Machine-learning estimates, not calculations

- wurtzite BeO (P6_3mc), tantalum diffusing interstitially, charge state +1: ML-estimated r2SCAN meta-GGA migration barrier 1.84 eV
- monoclinic HfO2, complex of an indium-for-hafnium substitution and a lithium-for-hafnium substitution: estimated HSE06 hybrid DFT (remark: shallow levels aren't counted) transition level above valence band (-2/-4) 2.13 eV
- CuAu-I ordered As2GaIn (P-4m2), complex of a tungsten-for-gallium substitution and a zinc-for-indium substitution, compositionally ordered alloy: ML-predicted HSE06 hybrid DFT binding energy (positive if they attract) (Fermi level at the valence band's top) 0.48 eV
- 2H-Se2W, complex of a gallium-for-selenium substitution and a germanium-for-tungsten substitution: estimated HSE06 hybrid DFT binding energy (positive if they attract) (Ga_Se(-1) + Ge_W(-1) → Ga_Se–Ge_W(-2)) -0.04 eV
- HfZrO4 (Pc), N on O's site next to Si on Zr's site, an ordered alloy: ML-HSE06 hybrid DFT binding energy (positive if they attract) (N_O(-1) + Si_Zr(0) → N_O–Si_Zr(-1)) 0.49 eV
- 4H-CSi (P6_3mc), Vac_Si-mediated As_Si diffusion, charge state -1: ML-predicted HSE06 hybrid DFT migration barrier 4.18 eV
- GaP, complex of a lanthanum-for-gallium substitution and a phosphorus vacancy defect: estimated HSE06 hybrid DFT binding energy (positive if they attract) (La_Ga(0) + v_P(-3) → La_Ga–v_P(-3)) 1.24 eV
- GaInO4Zn (P2/m), complex of a lutetium-for-zinc substitution and a tungsten-for-gallium substitution, compositionally ordered alloy: ML-HSE06 hybrid DFT binding energy (positive if they attract) (Lu_Zn(+1) + W_Ga(+3) → Lu_Zn–W_Ga(+4)) -0.76 eV
- cubic O3Sc2, complex of a zinc-for-scandium substitution and an interstitial chromium atom: estimated HSE06 hybrid DFT binding energy (positive if they attract) (Zn_Sc(-1) + Cr_i(+2) → Zn_Sc–Cr_i(+1)) 1.45 eV
- monoclinic O2Zr (P2_1/c), arsenic diffusing interstitially, charge state +3: ML-estimated r2SCAN meta-GGA migration barrier 3.04 eV
- OZn, complex of a nitrogen-for-oxygen substitution and a rhenium-for-zinc substitution: surrogate HSE06 hybrid DFT (remark: shallow levels aren't counted) transition level above valence band (+2/+1) 1.68 eV
- α-quartz O2Si, complex of a niobium-for-silicon substitution and a silicon vacancy defect: ML-HSE06 hybrid DFT binding energy (positive if they attract) (Nb_Si(+1) + v_Si(-1) → Nb_Si–v_Si(0)) 4.52 eV
- bixbyite In2O3 (Ia-3), complex of an oxygen vacancy defect and an interstitial carbon atom: ML-estimated HSE06 hybrid DFT binding energy (positive if they attract) (v_O(+2) + C_i(+4) → v_O–C_i(+6)) -2.34 eV
- GaN, complex of a chlorine-for-nitrogen substitution and a lanthanum-for-gallium substitution: ML-estimated HSE06 hybrid DFT binding energy (positive if they attract) (Cl_N(+2) + La_Ga(0) → Cl_N–La_Ga(+2)) 0.24 eV
- AlN, complex of an arsenic-for-nitrogen substitution and a tin-for-aluminum substitution: surrogate HSE06 hybrid DFT binding energy (positive if they attract) (As_N(+1) + Sn_Al(+1) → As_N–Sn_Al(+2)) -0.42 eV
- tetragonal O3SrTi (I4/mcm), Vac_O-mediated Te_O diffusion, charge state +2: ML-estimated HSE06 hybrid DFT migration barrier 1.51 eV